Estimated by a model fitted to DFT

Co(0001)/N-terminated Ta₂N(112̄1)
functional: estimated r²SCAN+rVV10
remark: this method has passed no lab check, and failed one on pairs that react
reversible work per unit area to separate the interface into two free surfaces: 3.13 J m-2